Surrogate-model predictions

Compound	Symmetry	Case	Theory	Remark	Result
monoclinic HfO2	-	B at a Hf site paired with a Ba_Hf substitution	ML-estimated HSE06	-	binding energy when E_F lies at the host's own trapped hole's level 0.99 eV
diamond-cubic Ge	Fd-3m	Na_Ge-Sb_Ge pair	estimated HSE06	shallow levels aren't counted	location of ε(-1/-2) above the valence band edge 0.45 eV
zinc-blende AlAs	-	chlorine replacing an arsenic atom next to tellurium on the arsenic site	ML-estimated HSE06	-	energy gain upon Cl_As(0) + Te_As(+1) → Cl_As–Te_As(+1) 0.35 eV
cubic Sc2O3	Ia-3	F on O's site next to interstitial vanadium (V, which isn't a vacancy)	surrogate HSE06	-	binding energy (positive if they attract) (F_O(-1) + vanadium_i(-1) → F_O–vanadium_i(-2)) 0.9 eV